{"formula": "Ba2YFe", "sg": "No. 99", "xc": "ML-r2SCAN", "imaginary part of the interband dielectric function at 2 eV": 12.8}
{"formula": "YInNi2", "sg": "No. 123", "xc": "ML-r2SCAN", "imaginary part of the interband dielectric function at 2 eV": 13.6}
{"formula": "MgGe3P2Ir2W24", "sg": "Cm", "xc": "ML-r2SCAN", "imaginary part of the interband dielectric function at 2 eV": 27.7}
{"formula": "CaZnIn", "sg": "No. 44", "xc": "ML-r2SCAN", "imaginary part of the interband dielectric function at 2 eV": 25.1}
{"formula": "YTiPt6", "sg": "No. 123", "xc": "ML-r2SCAN", "imaginary part of the interband dielectric function at 2 eV": 37.5}
{"formula": "YHf3Ru2", "sg": "P4/mmm", "xc": "ML-r2SCAN", "imaginary part of the interband dielectric function at 2 eV": 22.1}
{"formula": "MgTaAs", "sg": "No. 62", "xc": "ML-r2SCAN", "imaginary part of the interband dielectric function at 2 eV": 16.7}
{"formula": "La2NiPd3Sb4", "sg": "No. 115", "xc": "ML-r2SCAN", "imaginary part of the interband dielectric function at 2 eV": 16.2}